Ruddlesden–Popper Ba₃Zr₂O₇, Co replacing Zr (Co(Zr)) by ML-HSE06 (remark: further charges may be stable) => acceptor ionization energy (-/0) 1.13 eV
BaGaSnH (P3m1), Mg on Ga's site by ML-r2SCAN with HSE06 band edges (remark: further charges may be stable) => acceptor ionization energy (-/0) 0.01 eV
ZnPt₃O₆ (Cmmm), N replacing O (N(O)) by ML-HSE06 (remark: further charges may be stable) => acceptor ionization energy (-/0) 0.26 eV
Na₂ZrSeS₂ (C2/m), antisite S on the Se sublattice (S(Se)) by ML-r2SCAN+rVV10 with HSE06 band edges (remark: further charges may be stable) => acceptor ionization energy (-/0) 2.51 eV
Ag₂SnGeS₄ (Pmn2₁), Ag-site vacancy (V(Ag)) by ML-DD-RSH-CAM (remark: further charges may be stable) => acceptor ionization energy (-/0) 0.05 eV
LiGaSSe (Cc), S-site vacancy (V(S)) by ML-DD-RSH-CAM (remark: further charges may be stable) => acceptor ionization energy (-/0) 3.45 eV
Y2Hf2O7 (C2/m), Hf vacancy by ML-r2SCAN with HSE06 band edges (remark: further charges may be stable) => acceptor ionization energy (-/0) 2.26 eV
ZnCr₂ZrSe₆ (Cm), Li replacing Cr (Li(Cr)) by ML-HSE06 (remark: further charges may be stable) => acceptor ionization energy (-/0) 0.04 eV
SrAgP (P6₃/mmc), Li replacing Sr (Li(Sr)) by ML-HSE06 (remark: further charges may be stable) => acceptor ionization energy (-/0) 0.00 eV
BaY₂Si₂O₇F₂ (P1̄), K replacing Ba (K(Ba)) by ML-HSE06 (remark: further charges may be stable) => acceptor ionization energy (-/0) 0.69 eV
orthorhombic BO$_{2}$SeY (Cmc2$_{1}$, No. 36), Mn substituting for Y by ML-DD-RSH-CAM (remark: further charges may be stable) => acceptor ionization energy (-/0) 0.83 eV
Rb₂Na₂TeSe (P4mm), antisite Te on the Na sublattice (Te(Na)) by ML-r2SCAN+rVV10 with HSE06 band edges (remark: further charges may be stable) => acceptor ionization energy (-/0) 1.60 eV
Ge₄Te₃Se (R3m), N replacing Te (N(Te)) by ML-r2SCAN+rVV10 with HSE06 band edges (remark: further charges may be stable) => acceptor ionization energy (-/0) 0.00 eV
Rb₂Bi₂(SeO₃)₃F₂ (Cm), Pt replacing O (Pt(O)) by ML-HSE06 (remark: further charges may be stable) => acceptor ionization energy (-/0) 2.59 eV
PdV₃O₈ (P2₁/c), C replacing O (C(O)) by ML-r2SCAN with HSE06 band edges (remark: further charges may be stable) => acceptor ionization energy (-/0) 1.17 eV
La₃BeAlS₇ (P6₃), Sc replacing La (Sc(La)) by ML-r2SCAN with HSE06 band edges (remark: further charges may be stable) => acceptor ionization energy (-/0) 2.86 eV
Ba₂LaBiO₆ (C2/m), N replacing O (N(O)) by ML-DD-RSH-CAM (remark: further charges may be stable) => acceptor ionization energy (-/0) 3.05 eV
Sc2Mo3O12 (Pbcn), interstitial H by ML-DD-RSH-CAM (remark: further charges may be stable) => acceptor ionization energy (-/0) 6.60 eV
Mg₃MoN₄ (Pmn2₁), C replacing N (C(N)) by ML-r2SCAN with HSE06 band edges (remark: further charges may be stable) => acceptor ionization energy (-/0) 1.71 eV
CsH₂PO₃ (P2₁/c), F replacing O (F(O)) by ML-r2SCAN with HSE06 band edges (remark: further charges may be stable) => acceptor ionization energy (-/0) 4.62 eV
SnGeTe₂ (R3m), N replacing Te (N(Te)) by ML-HSE06 (remark: further charges may be stable) => acceptor ionization energy (-/0) 0.01 eV
MgP₂O₆ (C2/c), Li replacing Mg (Li(Mg)) by ML-HSE06 (remark: further charges may be stable) => acceptor ionization energy (-/0) 0.95 eV
Mg3WO6 (R-3), Co on W's site by ML-r2SCAN with HSE06 band edges (remark: further charges may be stable) => acceptor ionization energy (-/0) 1.52 eV
Na₃BP₂ (P2₁/c), C replacing P (C(P)) by ML-HSE06 (remark: further charges may be stable) => acceptor ionization energy (-/0) 0.92 eV
AgCd₂BS₄ (I4̄2m), antisite Cd on the B sublattice (Cd(B)) by ML-r2SCAN with HSE06 band edges (remark: further charges may be stable) => acceptor ionization energy (-/0) 0.46 eV
GeSe₂ (I4̄2d), Li replacing Ge (Li(Ge)) by ML-r2SCAN with HSE06 band edges (remark: further charges may be stable) => acceptor ionization energy (-/0) 0.76 eV
BiPtTiO6 (P212121), Bi on Ti's site by ML-HSE06 (remark: further charges may be stable) => acceptor ionization energy (-/0) 0.80 eV
BaGa₂Se₂S₂ (Cccm), Sn replacing Se (Sn(Se)) by ML-r2SCAN+rVV10 with HSE06 band edges (remark: further charges may be stable) => acceptor ionization energy (-/0) 2.16 eV
MgIn₂Se₂S₂ (R3̄m), Se-site vacancy (V(Se)) by ML-HSE06 (remark: further charges may be stable) => acceptor ionization energy (-/0) 1.98 eV
Cu₂MgSiS₄ (I4̄2m), antisite Si on the Mg sublattice (Si(Mg)) by ML-r2SCAN with HSE06 band edges (remark: further charges may be stable) => acceptor ionization energy (-/0) 2.43 eV
Ca₃As₁₄ (P2₁/c), Sn replacing As (Sn(As)) by ML-HSE06 (remark: further charges may be stable) => acceptor ionization energy (-/0) 0.25 eV
BaGeTeO₆ (P6̄c2), N replacing Te (N(Te)) by ML-r2SCAN with HSE06 band edges (remark: further charges may be stable) => acceptor ionization energy (-/0) 2.46 eV